Machine-learning estimates, not calculations

antiferrodistortive TiSrO$_3$, substitutional C impurity at the Ti site adjacent to a substitutional C impurity at the Ti site (C$_{\mathrm{Ti}}$–C$_{\mathrm{Ti}}$) / ML-hybrid DFT (HSE06) / pairing energy (Fermi level at the host's own trapped hole's level, > 0 is attractive): 0.62 eV
monoclinic HfO2 (P21/c), Nb on Hf's site next to interstitial Li / ML-predicted hybrid DFT (HSE06) / pairing energy (neutral defects, > 0 is attractive): 1.45 eV